Predictions of a model fitted to DFT for materials that may not exist (not simulated directly)

[an ML model of a dielectric-dependent hybrid with spin–orbit coupling] β-Al0.5In0.25Ga1.25O3–β-(AlxIn1−x)2O3 (x = 0.75) heterointerface, coherently strained to (010)-oriented β-Al0.5Ga1.5O3 (remark: this method failed a lab check): ΔEv (β-Al0.5In0.25Ga1.25O3 relative to β-Al1.5In0.5O3) = 0.35 eV
[ML-r2SCAN with HSE06 band edges] PdTe on c-BN(110) (remark: this method failed a lab check): Schottky barrier to the conduction band = 2.84 eV
[ML-r2SCAN+rVV10] Ge4As2Te7(0001)/SrZn2P2(0001) interface (remark: this method failed a lab check): interface separation energy = 0.48 J m⁻²
[ML-DFT-r2SCAN] La2In (space group I4/mmm), (111) surface: WF = 3.05 eV
[ML-r2SCAN+rVV10 with HSE06 band edges] NiSi2(110) on SrIn2O4(100) (remark: this method failed a lab check): Schottky barrier to the conduction band = 0.42 eV
[ML-DFT-HSE06] Ca7SrN7O(010) surface (space group P1), from the bulk band edges: ionisation energy = 2.65 eV
[ML-DFT-r2SCAN] Co-Al compound Co6Al5 (space group P2_1/m), neutral cobalt vacancy, Co-rich: energy of formation = 0.98 eV
[ML-r2SCAN+rVV10 with HSE06 band edges] PtGe(011) on BeTe(110) (remark: this method failed a lab check): Schottky barrier to the conduction band = 1.65 eV
[ML-DFT-r2SCAN] yttrium rhodium sulfide (Y5RhS4) (space group I4/mmm): average linear thermal expansion coefficient at 300 K = 11.2 ×10⁻⁶ K⁻¹
[ML-r2SCAN+rVV10 with HSE06 band edges] CsAu(110)/AgInSe2(110) stack: ΔEv (CsAu relative to AgInSe2) = 0.28 eV
[ML-DFT-HSE06] K3BAs2 (space group C2/c), interstitial Cu (remark: further charges may be stable): (+/0) defect level above the top of the valence band = 1.45 eV
[ML-DFT-r2SCAN] largely disordered Tl3Ta on amorphous ZrO2 (remark: a learned potential made the glass; this method failed a lab check): effective work function = 3.82 eV
[ML-DFT-r2SCAN] Hf4Sc2Fe2Ni4Ge3 (space group Cmcm), (010) surface: specific surface energy = 1.71 J m⁻²
[ML-r2SCAN+rVV10 with HSE06 band edges] BiO2(100)/CaO2(001) stack: ΔEv (BiO2 relative to CaO2) = 0.07 eV
[ML-DFT-r2SCAN] VPt2 on α-Ga2O3(0001): interfacial energy = 1.70 J m⁻²
[ML-DD-RSH-CAM with spin-orbit coupling] Be5Tl2In12Si5As4P20 (space group I-42m): estimated E_gap = 1.40 eV